Estimates for ideal, clean interfaces

Within ML-r2SCAN+rVV10, Fm-3m CoSi2(111)/Cmcm Zr3AlN(010) is found to have a work per unit area to separate the interface into two free surfaces of 4.11 J/m^2.

P6_3/mmc NiSb(10-10)/Pmn2_1 Ag3AsS4(010) was studied in ML-r2SCAN+rVV10 (remark: this method failed a lab check: work of separation), where its work per unit area to separate the interface into two free surfaces equals 0.49 J/m^2.

Within ML-r2SCAN+rVV10, a Ni(111)/IrO2(101) stack (remark: this method has passed no lab check, and failed one on pairs that react) is found to have a reversible work per unit area to separate the interface into two free surfaces of 3.09 J/m^2.

Pm-3m TiIr3(111)/Pnnm NiSb2(101) was studied in ML-r2SCAN+rVV10, where its work per unit area to separate the interface into two free surfaces equals 2.65 J/m^2.

P4/mmm FePt(001)/Pnma SrSnO3(001) was studied in ML-r2SCAN+rVV10 (remark: this method failed a lab check: work of separation), where its work per unit area to separate the interface into two free surfaces equals 2.65 J/m^2.

P63mc PbI2(0001) on Fm-3m ThO2(111) was studied in ML-r2SCAN+rVV10, where its work per unit area to separate the interface into two free surfaces equals 0.29 J/m^2.

Within ML-r2SCAN+rVV10, an In(101)/zinc blende-type SiC(110) stack (remark: this method failed its lab check) is found to have a reversible work per unit area to separate the interface into two free surfaces of 1.93 J/m^2.

Within ML-r2SCAN+rVV10, R-3m Ba3Nb2O8(0001)/Pnnm FeAs2(010) is found to have a work per unit area to separate the interface into two free surfaces of 0.38 J/m^2.

P6_3/mmc Sr(10-11)/I4/mmm ZrH2(112) was studied in ML-r2SCAN+rVV10, where its work per unit area to separate the interface into two free surfaces equals 1.39 J/m^2.

P4/mmm TiAl(110)/F-43m GaSb(100) was studied in ML-r2SCAN+rVV10 (remark: this method failed a lab check: work of separation), where its work per unit area to separate the interface into two free surfaces equals 1.85 J/m^2.

Within ML-r2SCAN+rVV10, Zr(0001) on NiGe(210) (MnP structure) (remark: this method has passed no lab check, and failed one on pairs that react) is found to have a reversible work per unit area to separate the interface into two free surfaces of 3.43 J/m^2.

Within ML-r2SCAN+rVV10, R-3c InF3(01-12)/C2/c Nb2O5(100) is found to have a work per unit area to separate the interface into two free surfaces of 1.21 J/m^2.

a Sr(001)/B-terminated TiB2(0001) stack was studied in ML-r2SCAN+rVV10 (remark: this method has passed no lab check, and failed one on pairs that react), where its reversible work per unit area to separate the interface into two free surfaces equals 3.01 J/m^2.

Within ML-r2SCAN+rVV10, Pm-3m Ni3Si(110)/P-3m1 ZrTe2(0001) is found to have a work per unit area to separate the interface into two free surfaces of 1.82 J/m^2.

a La(111)/Zr-terminated SrZrO3(010) stack was studied in ML-r2SCAN+rVV10 (remark: this method failed a lab check: a work of adhesion's change between two substrates), where its reversible work per unit area to separate the interface into two free surfaces equals 1.85 J/m^2.

Within ML-r2SCAN+rVV10, P-62m TaN(11-20)/Pm-3m PrCd(100) is found to have a work per unit area to separate the interface into two free surfaces of 3.02 J/m^2.